TiNi on Si(110) was studied in ML-r²SCAN, where its interface energy equals -0.19 J/m².
Within ML-r²SCAN+rVV10, Fd-3m Lu2Ti2O7(110) on R3m BaTiO3(11-20) (remark: this method failed a lab check) is found to have a work of separation of 1.22 J/m².
trigonal Sc<sub>2</sub>Lu<sub>4</sub>O<sub>9</sub> (scandium lutetium oxide) in P-3c1 was studied in ML-r²SCANh, where its static dielectric constant equals 15.4.
tetragonal Ca<sub>5</sub>Bi<sub>3</sub>Cl (calcium bismuth chloride) in I4/mcm was studied in ML-r²SCAN+rVV10 (remark: without LO-TO splitting), where its highest zone-center phonon equals 271 cm-1.
Within ML-r²SCAN+rVV10, amorphous Nb<sub>71</sub>Sb<sub>11</sub>Sn<sub>18</sub> (remark: a learned potential made the glass) is found to have a Young's modulus of 116 GPa.
the PbTiO₃/Sr₀.₅Pb₀.₅Hf₀.₅Ti₀.₅O₃ heterojunction, coherently strained to (001)-oriented BiAl₀.₇₅Sc₀.₂₅O₃ was studied in an ML model of a dielectric-dependent hybrid+SOC (remark: this method failed a lab check), where its electron barrier from the first layer into the second equals 0.81 eV.
The (100) facet of monoclinic BaRuSb<sub>2</sub> (barium ruthenium antimonide) in P2<sub>1</sub>/c was studied in ML-r²SCAN+rVV10, where its work function equals 3.45 eV.
triclinic SrCaTbBiO<sub>6</sub> in P-1 was studied in ML-r²SCAN+rVV10, where its electron effective mass equals 0.71 m_e.
Within ML-r²SCAN with HSE06's shift, amorphous Sb34S66 (remark: a learned potential made the glass; this method failed a lab check) is found to have an estimated Tauc gap of 1.82 eV.
Within ML-r²SCAN, the largely disordered Y<sub>3</sub>Tl–a-SiO<sub>2</sub> interface (remark: a learned potential made the glass; this method failed a lab check) is found to have an effective work function of 3.18 eV.
The (001) facet of monoclinic Pd<sub>5</sub>Bi<sub>2</sub> intermetallic in C2/c was studied in ML-r²SCAN, where its work function equals 4.38 eV.
the orthorhombic GaP<sub>3</sub>N<sub>6</sub> (110) surface in Pna2<sub>1</sub> (from the bulk band edges) was studied in ML-HSE06, where its ionization potential equals 7.84 eV.
rhombohedral BaIn<sub>2</sub>O(BO<sub>3</sub>)<sub>2</sub> in R32 was studied in ML-r²SCAN, where its electronic permittivity equals 2.78.
KMnSe2 in P-1 was studied in ML-HSE06, on the structure from r²SCAN+rVV10, where its electronic permittivity in HSE06 equals 6.15.
amorphous Ni<sub>85</sub>P<sub>15</sub> was studied in ML-r²SCAN (remark: a learned potential made the glass), where its density equals 8.43 g/cm³.
Within ML-r²SCAN, quasi-harmonic to first order, ordered inverse spinel Zn<sub>2</sub>TiO<sub>4</sub> is found to have a mean linear thermal expansion at 300 K by r2SCAN of 8.6 10⁻⁶/K.